The numbers that follow are not calculations or measurements: all are machine-learned estimates of what the specified method would give. Some random noise has been added.

Applied to the Al3Sc(111)/fluorite-type CaF2(111) interface with B impurities at 9.0e14 cm⁻² (remark: this method failed a lab check: a work of adhesion's change between two substrates), ML-predicted r2SCAN+rVV10 gives the relaxed work of separation (impurity left on the energetically preferred surface) as 0.6 J/m2.
Checked the ML-predicted r2SCAN segregation energy for a single Ni interstitial at the HfW2/Ge(001) interface (remark: an idealized interface) and got -1.4 eV.
Method: ML-predicted HSE06; property: defect-defect binding energy; structure: As occupying one Sb site as a nearest neighbour of an interstitial Ru atom in GaSb (F-43m) (remark: all defects neutral); value: 0.1 eV.
Estimated best-site segregation energy (interface minus semiconductor interior) for a single Pd interstitial sitting between the RhSn2 (relaxed from COD 1523795) film and the Si(001) surface (remark: an idealized interface) (ML-predicted r2SCAN): -1.56 eV.
The film-substrate work of separation (including relaxation, with the impurity remaining on the surface where it is more stable) obtained with ML-predicted r2SCAN for In(101) in contact with caesium chloride-type RuSi(110) across an interface containing O at an areal density of 11.1 nm^-2 (remark: not checked against measurements) is 0.9 J/m2.
